According to an ML model of the bands' velocities (r2SCAN, with PBEsol's spin-orbit correction), rock-salt protactinium carbide has a plasma energy in r2SCAN of 5.43 eV.